Estimated by a model fitted to DFT

Compound, Space group, Case, Method, Result
HfO2, P21/c, "vacancy-mediated nitrogen diffusion, monoclinic, on O's site, paired with a vacancy of O, charge +1", ML-r2SCAN, rate-limiting migration barrier 2.27 eV
4H-SiC, -, complex of the N_Si substitutional defect and F at a site normally held by C at nearest-neighbour separation, estimated HSE06, association energy for F_C(+1) + N_Si(-1) → F_C–N_Si(0) 3.18 eV